Approximate values: calculated results with some random noise added.

The table lists the approximate r2SCAN meta-GGA metastable (+2/+1) charge transition level above the VBM for C on O's site next to Sr on Hf's site in HfO2 (Pca21) as 1.90 eV.
Note that the approximate HSE06 hybrid DFT association energy (neutral defects, positive if bound) for Si on Al's site next to a vacancy of Al in wurtzite AlN (P63mc) (remark: v_Al can rearrange into a lower defect) is about 5.52 eV.
[approximate r2SCAN (VASP, relaxed)] The electron injection barrier shift for the Si0.5Ge0.5/amorphous Ti0.33(Si,Ge)0.67 interface (sample 4) with In in place of Si at site 1 of layer 2 (neighboring atoms: 1 Ge and 3 Si) is about 0.3 eV.
For the metastable (+1/0) charge transition level above the VBM for V_Hf–W_Hf in monoclinic HfO2 (P2_1/c) (remark: the host may rearrange around W_Hf–v_Hf(+1); the host may rearrange around W_Hf–v_Hf(0); W_Hf–v_Hf can rearrange into a lower defect), the approximate HSE06 hybrid DFT value is about 1.94 eV.
Note that the approximate r2SCAN meta-GGA E_rel (lowest found at r = 4.04 Å, q = 0, zero at the nearest pair) for N_O–F_O in monoclinic ZrO2 is -0.1 eV.
The approximate HSE06 with spin–orbit coupling conduction-band edge of the second layer above that of the first layer for an InAs1−xPx (x = 0.0625)/InxGa1−xSb (x = 0.0625) heterostructure, strained to GaSb (001) is about 0.9 eV.
Question: For V_O–N_O in cassiterite (SnO2), what is the E_rel (lowest found at r = 4.71 Å, q = +1, zero at the nearest pair) in approximate r2SCAN meta-GGA? Answer: 0.73 eV.
For the grain-boundary segregation free energy ΔG_seg of Ag in Rh at 800 K, approximate r2SCAN meta-GGA yields about -0.5 eV.
Within the approximate PBE0 approximation, the (+4/+2) charge transition level above the VBM for N_O in cubic Y2O3 takes the value 2.0 eV.
For reference, the approximate HSE06 (VASP, unrelaxed, k points: 2) dopant segregation energy referenced to the bulk for Ga replacing Ge at site 6 of an amorphous Ti0.33(Si,Ge)0.67 film in contact with Si0.5Ge0.5 (sample 3, coordination: 3 Ti, 1 Ge, 2 Si) is about -1.0 eV.
Approximate HSE06 hybrid DFT puts the metastable (+2/+1) charge transition level below the CBM for H_i–Al_Zn in ZnSe at 0.92 eV.
The predicted association energy (Hf_Ge^0 + N_O^0 → (Hf_Ge-N_O)^0, positive if bound) for Hf on Ge's site next to N on O's site in α-quartz GeO2 (P3121), using approximate r2SCAN meta-GGA, is -0.34 eV.
When Ga on Al's site next to a vacancy of O in alpha-Al2O3 (R-3c) is treated with approximate r2SCAN meta-GGA, the E_rel (lowest found at r = 3.22 Å, q = +2, zero at the nearest pair) is 0.38 eV.
Checked the approximate HSE06 hybrid DFT energy with respect to the main interfacial site when replacing Si in the silicon interior for an interfacial Zn_Ge or Zn_Si defect in the Si0.75Ge0.25/Si(110) heterostructure (1.19×10¹⁴ cm⁻²) (remark: the alloy is an ordered stand-in) and got about 0.3 eV.
With exchange and correlation described by approximate HSE06 hybrid DFT, the (-1/-2) charge transition level above the VBM for Ag on Zn's site next to a vacancy of Zn in wurtzite ZnO (P63mc) is about 1.4 eV.
The conduction-band edge of the second layer above that of the first layer for a Zn0.375Mg0.625S0.9375Te0.0625/HgxZn1−xS (x = 0.5625) heterostructure, strained to ZnSe (001), according to approximate HSE06 with spin–orbit coupling, is -2.12 eV.
We report the approximate HSE06 hybrid DFT association energy (neutral defects, positive if bound) for Sn_Zn–N_O in ZnO as about 2.5 eV.
